Neural-network predictions

LiCoO2 (0001) on top of TaON (100)
functional: ML-r2SCAN+rVV10
shortest distance across: 1.90 Å